Machine-learning estimates for known or invented materials.

a-Se-Ga-Si-Sb (13 at.% Ga, 11 at.% Si and 9 at.% Sb, balance Se) by ML-r²SCAN+D3 (remark: a learned potential made the glass) -> formation energy -0.36 eV/atom
ordered Ta₀.₅Nb₀.₅Si₂ (space group Amm2, No. 38) by ML-r²SCAN -> resistivity at 300 K 23.7 μΩ cm